Surrogate-model predictions for real and hypothetical materials

With ML-r²SCAN, we obtain for a (10-11)-oriented surface of Na2TlHoCl6 in R-3, No. 148 (remark: 4f levels left out) a valence band maximum below the vacuum level of 6.81 eV.

With ML-r2SCAN+rVV10, we obtain for a (11-20)-oriented surface of CdAl4P4S in R3m, No. 160 a valence band maximum below the vacuum level of 5.96 eV.

With ML-r2SCAN+rVV10, we obtain for the (001) surface of Ba2Cd2P2O in I4/mmm a valence band maximum below the vacuum level of 2.41 eV.

Calculations on a (01-12)-oriented surface of Sr3SeS2 in P-3m1, No. 164 with ML-r2SCAN+rVV10 yield a valence band maximum below the vacuum level of 4.60 eV.

With ML-r2SCAN+rVV10, we obtain for a (001)-oriented surface of ordered Mg0.25Cd0.75Te in P-4m2, No. 115 a valence band maximum below the vacuum level of 5.64 eV.

Calculations on a (20-1)-oriented surface of AlWO4 in C2/m, No. 12 with ML-r²SCAN yield a valence band maximum below the vacuum level of 5.92 eV.

With ML-r²SCAN, we obtain for the (120) surface of KCdBr3 in Pnma a valence band maximum below the vacuum level of 6.77 eV.

Calculations on a (01-1)-oriented surface of C6H7NO2 in P-1, No. 2 with ML-r2SCAN+rVV10 yield a valence band maximum below the vacuum level of 5.50 eV.